Compound	Space group	System	Theory	Polycrystalline lattice thermal conductivity (100 nm grain size) [W/m·K]
cubic As2SnF8	Im-3m	300 K	ML-r2SCAN+rVV10	0.9